Rough figures, taken from calculations and perturbed at random

- Si-I, complex of substitutional boron and substitutional selenium: approximate hybrid DFT (HSE06) pair binding energy for B_Si (q = -1) + Se_Si (q = +2) ⇌ (B_Si-Se_Si) (q = +1) (positive if bound) 1.14 eV
- beta-Ga2O3 in C2/m, N on O's site next to Zn on Ga's site: approximate hybrid DFT (HSE06) pair binding energy for N_O (q = -1) + Zn_Ga (q = -1) ⇌ (N_O-Zn_Ga) (q = -2) (positive if bound) -0.35 eV
- monoclinic HfO₂ in P2₁/c, complex of scandium on the hafnium site and tantalum on the hafnium site: approximate hybrid DFT (HSE06) pair binding energy for neutral pair from neutral constituents (positive if bound) 4 eV
- wurtzite GaN, complex of silicon on the gallium site and a native nitrogen interstitial: approximate hybrid DFT (HSE06) pair binding energy for EF at the CBM (positive if bound) 1.27 eV
- 3C-SiC in F4̄3m, complex of nitrogen on the carbon site and hydrogen in an interstitial position: approximate hybrid DFT (HSE06) pair binding energy for N_C (q = +1) + Hᵢ (q = +1) ⇌ (N_C-Hᵢ) (q = +2) (positive if bound) -0.52 eV
- monoclinic ZrO₂ in P2₁/c, complex of silicon on the zirconium site and hydrogen in an interstitial position: approximate hybrid DFT (HSE06) pair binding energy for neutral pair from neutral constituents (positive if bound) 1.24 eV
- ZrHfO₄ in Pc, complex of lanthanum on the zirconium site and yttrium on the zirconium site, modeled as an ordered alloy: approximate hybrid DFT (HSE06) pair binding energy for neutral pair from neutral constituents (positive if bound) 0.98 eV
- α-quartz SiO2 in P3221, As on Si's site next to a vacancy of Si: approximate hybrid DFT (HSE06) (remark: As_Si–v_Si(-5) can rearrange into a lower defect; the host may rearrange around As_Si–v_Si(-5); As_Si–v_Si(-5) may not be converged; v_Si(-4) may not be converged) pair binding energy for As_Si (q = -1) + V_Si (q = -4) ⇌ (As_Si-V_Si) (q = -5) (positive if bound) -1.2 eV